Formula, Functional, Remark, Result
Pnma BaI2(001) on P-4m2 AlInAs2(100) [zincblende (110)], ML-r²SCAN+rVV10 with HSE06 band edges, -, valence band discontinuity ΔEv (positive if higher in BaI2) -1.49 eV
"In0.9375Al0.0625As0.9375Sb0.0625/MgS1−xTex (x = 0.625) heterojunction, (001) orientation, at the in-plane lattice constant of InAs", ML-HSE06+SOC, this method failed a lab check, valence band discontinuity ΔEv (positive if higher in In0.9375Al0.0625As0.9375Sb0.0625) 0.89 eV